Crystal, Space group, Case, Method, Remark, Result
amorphous 47.1La₂O₃–38.2TiO₂–14.7SiO₂ (mol%), -, -, ML-r²SCAN with HSE06's shift, a learned potential made the glass; this method failed a lab check, estimated Tauc gap energy ET 4.7 eV
RbLaS₂ (0001) covered by TaO₂ (100), -, -, ML-r²SCAN+rVV10, this method failed a lab check, work of separation W_sep 0.3 J/m²
SnGeSe2, Pm, Ti on Sn's site, "an ML model of the study of a defect (r²SCAN+rVV10, against HSE06's band edges)", further charges may be stable, defect formation enthalpy at mid-gap EF under the growth conditions most favourable to the defect 1.2 eV
Li2Cr2GeS6, P3m1, -, ML-r²SCAN, without LO-TO splitting, highest-frequency Γ mode without LO–TO splitting 405 cm⁻¹
Bi2 O10 Ru1 Y4, "Aem2, no. 39", -, ML-r²SCAN, -, high-frequency dielectric constant 5.6
Ba₃P₄O₁₃ (barium tetrapolyphosphate), "P1, no. 1", -, ML-r²SCAN, -, bulk modulus 50 GPa
Ga2 S2 Te1, "P1, no. 1", -, ML-r²SCAN+rVV10, -, bulk modulus 36 GPa
ScH₂ in contact with N-terminated diamond (100), -, -, ML-r²SCAN with HSE06 band edges, this method failed a lab check, ΦBn 3.5 eV